Within ML-r2SCAN with hybrid band edges, amorphous ErGaO3 on Si (remark: a learned potential made the glass; this method failed a lab check; 4f levels left out) is found to have a CBO (barrier for electrons) of 0.70 eV. Within ML-r2SCAN, In15BiTe8Se28 in Cmcm is found to have a valence-band hole effective mass of 1.82 m_0.